Values estimated by a neural network for possibly hypothetical materials (not calculations):

As2SSe2 in bilayer form by ML-r2SCAN+rVV10 (remark: this method failed a lab check) => work of adhesion (W_ad) 0.31 J m⁻²
TaGe2 contact on GaAs (001) by ML-r2SCAN meta-GGA => interface energy 1.2 J m⁻²